ML estimates for real and hypothetical materials (not simulated directly):

compound	symmetry	system	method	result
GdO2	C2/m	at 300 K	ML-r2SCAN	isotope-pure lattice thermal conductivity (LTC) 12.9 W/(m K)
Er1 K1 O2	F222, #22	-	ML-r2SCAN	isotropic average of the lattice thermal conductivity tensor at 300 K without isotopic disorder (phonon Boltzmann equation, r2SCAN meta-GGA) 5.7 W/(m K)
Sr5TeO4	C2/m	at 300 K	ML-r²SCAN+rVV10	isotope-pure lattice thermal conductivity (LTC) 3.4 W/(m K)
As2 Ca1 Zn2	R-3m, #166	temp. 300 K	ML-r2SCAN	isotope-pure lattice thermal conductivity (LTC) 5.0 W/(m K)
Ba7SrPa4Bi12	P-1	temperature: 300	ML-r²SCAN+D4	isotropic average of the lattice thermal conductivity tensor at 300 K without isotopic disorder (phonon Boltzmann equation, r2SCAN meta-GGA) 1.51 W/(m K)
H7 K3 Ru1	Fmm2, #42	temp. 300 K	ML-r2SCAN	isotope-pure lattice thermal conductivity (LTC) 2.19 W/(m K)
ordered MgTe<sub>0.25</sub>S<sub>0.75</sub>	R3m, #160	-	ML-r²SCAN+rVV10	isotropic average of the lattice thermal conductivity tensor at 300 K without isotopic disorder (phonon Boltzmann equation, r2SCAN meta-GGA) 11.9 W/(m K)
Ni1 O48 W7 Y16	Imm2, #44	temp. 300 K	ML-r2SCAN	isotope-pure lattice thermal conductivity (LTC) 2.60 W/(m K)
Na4Ba2SrAs4	Immm	-	ML-r2SCAN	isotropic average of the lattice thermal conductivity tensor at 300 K without isotopic disorder (phonon Boltzmann equation, r2SCAN meta-GGA) 1.32 W/(m K)
spinel MgAl<sub>2</sub>S<sub>4</sub>	-	temp. 300 K	ML-r2SCAN	isotope-pure lattice thermal conductivity (LTC) 10.9 W/(m K)
Al1 Li1 Se4 Sn1	Cm, #8	temp. 300 K	ML-r²SCAN+rVV10	isotope-pure lattice thermal conductivity (LTC) 4.1 W/(m K)
Hf2 K3 Na1 S6	C2/m, #12	-	ML-r2SCAN	isotropic average of the lattice thermal conductivity tensor at 300 K without isotopic disorder (phonon Boltzmann equation, r2SCAN meta-GGA) 2.37 W/(m K)